* BaSr5O6 (C2/m): ML-HSE06 hybrid DFT estimated fundamental gap including spin–orbit effects 4.48 eV
* Hf2ZrN4 (Cmcm): ML-r2SCAN meta-GGA lattice vibrational free energy at 50 K 67.1 meV/atom